Estimated by a model fitted to DFT

Task: estimate the surrogate HSE06 result for a nearest-neighbor pair of a Cu interstitial and N in place of one O atom in HfO2 (Pca21).
Answer: binding energy (positive if they attract) (between neutral defects) 3.98 eV